Estimated by a model fitted to DFT

Crystal  System  Theory  Remark  E(2+/+) - E_VBM [eV]
zincblende indium phosphide  Lu–Ta complex (LuIn–TaIn)  ML-estimated HSE06  shallow levels aren't counted  0.97